Si (110) covered by Co2Si, with Ti segregated at the interface by ML-r²SCAN with HSE06 band edges (remark: this method failed a lab check) => electron barrier 0.44 eV
β-Ga2O3 (100) covered by Hf2Si by ML-r²SCAN with HSE06 band edges (remark: this method failed a lab check) => electron barrier 0.07 eV
AlP (110) covered by YRh by ML-r²SCAN with HSE06 band edges (remark: this method failed a lab check) => electron barrier 0.53 eV
6H-SiC (0001) covered by ScGe by ML-r²SCAN with HSE06 band edges (remark: this method failed a lab check) => electron barrier 0.96 eV
InAs (110) covered by TiPt3 by ML-r²SCAN with HSE06 band edges (remark: this method failed a lab check) => electron barrier -0.42 eV
Si (001) covered by ScRu, with Zr segregated at the interface by ML-r²SCAN with HSE06 band edges (remark: this method failed a lab check) => electron barrier 0.27 eV
AlN (000-1) covered by Ta2Si by ML-r²SCAN with HSE06 band edges (remark: this method failed a lab check) => electron barrier 2.35 eV
diamond (110) covered by CaMg2 by ML-r²SCAN with HSE06 band edges (remark: this method failed a lab check) => electron barrier 4.10 eV
AlGaN2 (0001) covered by Eu by ML-r²SCAN with HSE06 band edges (remark: this method failed a lab check) => electron barrier 0.67 eV
V2C on c-BN(001) by ML-r²SCAN with HSE06 band edges (remark: this method failed a lab check) => electron barrier 3.04 eV
diamond (111) covered by LaNi3 by ML-r²SCAN with HSE06 band edges (remark: this method failed a lab check) => electron barrier 3.98 eV
InAlAs2 (001) covered by V3Rh by ML-r²SCAN with HSE06 band edges (remark: this method failed a lab check) => electron barrier 0.64 eV